At the ML-r²SCAN+rVV10 level, orthorhombic LaSc2AlBi2O9 (space group Cmm2, #35) (at a temperature of 300 K) shows a phonon frequency at which cumulative κ_lat reaches 50% of the total of 52.8 1/cm.